Approximate values from a learned model for materials that may not exist:

1. orthorhombic Li7Mg4CuSb4 (Pbam): ML-r2SCAN mean interband ε″ (800–2500 nm) 4.2
2. Y3RuSn3 (C2/m): ML-r2SCAN reflectance dip wavelength 623 nm
3. Sr2AgAu3Zn4 (P-4m2): ML-r2SCAN unscreened Drude plasma energy 5.12 eV
4. triclinic MoNi8Ir2 (P-1): ML-r2SCAN E_coh (SOC) 5.00 eV per atom
5. monoclinic MnRhSe4 (P2/m): ML-r2SCAN+rVV10 Debye temp. 219 K
6. O5H4NI (P21212): ML-r2SCAN+rVV10 formation energy with SOC -0.67 eV per atom
7. tetragonal Ba2Ca2As2Se (I4/mmm): ML-r2SCAN with spin–orbit coupling valence-band spin-splitting coefficient α 0.0000 eV Å
8. tetragonal DyFe2B2 (I4/mmm): ML-r2SCAN resistivity × MFP along the best axis 14.7 ×10⁻¹⁶ Ω m²
9. trigonal Nb3V3B8Au4 (P-3m1): ML-r2SCAN+rVV10 cohesive energy 6.19 eV per atom
10. trigonal AgPt2P3 (P-3m1): ML-r2SCAN ε2 at 1 eV excluding the intraband (Drude) term 13.2
11. orthorhombic Sr3Ag2Bi3 (Cmcm): ML-r2SCAN+rVV10 ħω_p (max) 2.60 eV
12. orthorhombic Sr2AuBi3 (Fmmm): ML-r2SCAN fraction of daylight transmitted by a 10-nm-thick film 27.7 %
13. rhombohedral Ca3Au2O6 (R-3c): ML-r2SCAN+U cV(298 K) 0.363 J/(g K)
14. monoclinic H2SiCO (P2_1/c): ML-r2SCAN+rVV10 shifted to the HSE06 gap predicted absorption onset energy minus bandgap 0.451 eV
15. orthorhombic BaRh2Al5 (Immm): ML-r2SCAN ε2 at 5 eV excluding the intraband (Drude) term 6.14
16. monoclinic ordered Hf0.25Ti0.75Sn (Pm): ML-r2SCAN D(EF) with spin-orbit interaction 0.383 per eV per atom